Surrogate-model predictions for possibly hypothetical materials (not first-principles results)

ML-DFT (r2SCAN) run on Mg8In2Ga in No. 71 finished: ε″ (interband, 3 eV) = 8
ML-r2SCAN with HSE06 band edges run on Na3Cr2Cu3S8 in No. 215, copper-on-chromium antisite defect, in the growth limit that most favours this defect (remark: further charges may be stable) finished: energy of formation for net charge +1 with the electron chemical potential at the VBM = 1.3 eV